Calculated results with some random noise added

## InGaZnO4 (P2/m), Zn on Ga's site next to a vacancy of Ga, an ordered alloy
approximate HSE results
remark: Zn_Ga–v_Ga(+1) can rearrange into a lower defect; the host may rearrange around Zn_Ga–v_Ga(+1); the host may rearrange around v_Ga(0); v_Ga can rearrange into a lower defect
pairing energy (positive = bound) for Zn<sub>Ga</sub><sup>+</sup> + V<sub>Ga</sub><sup>0</sup> -> (Zn<sub>Ga</sub>–V<sub>Ga</sub>)<sup>+</sup>: 1.58 eV

## β-trisilicon tetranitride, migration of the Al interstitial, q=+3
approximate HSE results
E<sub>m</sub> along [0 0 1]: 0.13 eV